Approximate values: calculated results with some random noise added.

Within approximate r2SCAN, the migration energy for two-dimensional diffusion in the (0 0 1) plane for Sb migration by the interstitial mechanism in YOF (R-3m, rhombohedral, charge +5) (remark: r2SCAN's barrier changed by +0.55 eV from the smaller supercell to the larger, so it may not be converged in the cell's size; In r2SCAN a form with the displaced host atom further from the guest, or the host further rearranged, lies up to 0.5 eV below the lowest compact form; In r2SCAN the search met a form with two or more host atoms on other elements' sites, 2.2 eV under the path's top; The r2SCAN search in 96 sites also met a path whose top is at only about 1.3 eV; The lowest form's or the saddle's largest moves, in the smaller cell and then in HSE06, add up to over 0.8 Å, so HSE06's value is less sure) comes to 2.56 eV.
The approximate PBE0 result for the (2+/2-) level relative to the valence band maximum of the silicon–silicon complex (Si(Al)–Si(Al)) in corundum (alumina) is 6.9 eV.
With the approximate HSE06 with spin–orbit coupling functional, the change in electron Schottky barrier height for the Si/amorphous Ni0.50Si0.50 interface (sample 4) with Sb in place of Si at site 1 of layer 1 (neighboring atoms: 1 Ni and 3 Si) works out to -0.2 eV.
The approximate r2SCAN number for the Q (diffusion) of the zinc–vacancy pair moving on the nickel sublattice in nickel is 2.82 eV.
In approximate r2SCAN+rVV10 with HSE06 band edges, the electron barrier from HfSiO4 into ZrSe3 associated with ZrSe3(001)/HfSiO4(101) is -5.3 eV.
With exchange and correlation described by approximate r2SCAN, the work of adhesion Wad for rigid separation for crystalline W3Mg on amorphous ZrO2 (remark: a learned potential made the glass) is 2.9 J m-2.
